Values estimated by a neural network for known or invented materials (not simulated directly)

formula & space group & system & theory & result \\
\hline
Ta2VN5 & Pbca & temperature: 300 & ML-r²SCAN & isotropic average of the lattice thermal conductivity tensor at 300 K without isotopic disorder (phonon Boltzmann equation, r2SCAN meta-GGA) 7 W/m-K \\
B7 Bi2 Ga7 O25 Sr1 & P31m & - & ML-r²SCAN & isotropic average of the lattice thermal conductivity tensor at 300 K without isotopic disorder (phonon Boltzmann equation, r2SCAN meta-GGA) 3 W/m-K \\
Ca4 F1 Mg1 O12 P3 & P63 & for T = 300 K & ML-r²SCAN & isotopically pure lattice thermal conductivity 1.6 W/m-K \\
ordered Ba0.8Sr1.2MgSb2 & R3c & - & ML-r²SCAN+rVV10 & isotropic average of the lattice thermal conductivity tensor at 300 K without isotopic disorder (phonon Boltzmann equation, r2SCAN meta-GGA) 1.1 W/m-K \\
CuNiO2 & Pmna & at 300 K & ML-r²SCAN & isotopically pure lattice thermal conductivity 27 W/m-K \\
Li8VCu15P20N32 & P42/nmc & at 300 K & ML-r²SCAN & isotopically pure lattice thermal conductivity 2.9 W/m-K \\
Cu2 Ge3 O8 & C2/m & for T = 300 K & ML-r²SCAN+U & isotopically pure lattice thermal conductivity 12 W/m-K \\
ordered Rb0.5Na0.5VO3 & C2/c & for T = 300 K & ML-r²SCAN & isotopically pure lattice thermal conductivity 1.5 W/m-K \\